Surrogate-model predictions:

| compound | symmetry | case | theory | remark | result |
|---|---|---|---|---|---|
| CuAg4Cl6 | P1, #1 | - | ML-r2SCAN meta-GGA | - | predicted minimum vertical gap between the valence and conduction bands 0.63 eV |
| Ni2Y2O5 | C2/c, #15 | Na_Ni | ML-r2SCAN with HSE06 band edges | further charges may be stable | trap depth E_c − E_t (0/1-) 3.12 eV |
| Fr3Cs3La2Er4O12 | P1 | - | ML-r2SCAN+rVV10 shifted to the HSE06 gap | - | refractive index n_c at 589 nm 1.94 |
| GaF3 | Im-3 | - | ML-r2SCAN meta-GGA | - | Debye characteristic temperature 477 K |